# Learned estimates of DFT results for known or invented materials (not calculations)

ML-r²SCAN+rVV10 predicts that BP (110) (F-43m) covered by BaO (100) (Fm-3m) (remark: this method failed a lab check) has a work of separation of 0.43 J/m².
ML-r²SCAN+rVV10 on a learned potential's paths predicts that Al diffusing interstitially in cubic ordered Al0.75Ga0.25As (P-43m) (ion charge: 3, path: the easiest) has a migration barrier of 1.12 eV.
ML-HSE06 hybrid DFT gives the rhombohedral HgAl4P4S (11-20) surface (R3m) (from the bulk band edges) an ionization energy of 6.05 eV.
ML-r2SCAN meta-GGA predicts that tetragonal SrGa2Al2 (I4/mmm) has a formation energy of -0.43 eV/atom.
ML-r²SCAN+rVV10 with HSE06 band edges predicts that V (110) bonded to Bi2O3 (010) has an electron barrier of 0.94 eV.
ML-r2SCAN meta-GGA predicts that monoclinic Ce6Al3Bi9As16N4 (Cm) has a static dielectric constant of 47.8.
ML-r²SCAN+rVV10 gives P4/nmm PrOI(001) on R-3m RbLuO2(0001), fit 2 (remark: this method failed a lab check) a work of separation of 0.16 J/m².
ML-r²SCAN+rVV10 predicts that Al (001) bonded to InTaO4 (010) (remark: this method failed a lab check) has a work of separation of 1.67 J/m².